Values estimated by a neural network for real and hypothetical materials (not first-principles results)

When LiMg₂In₃Te₇ [No. 5] is calculated with ML-r²SCAN, the enthalpy of formation is -0.74 eV atom⁻¹.
We ran ML-r²SCAN on LiBaBS₃ [No. 14] (remark: without LO-TO splitting) and found that its ω_max(Γ) is 851 cm-1.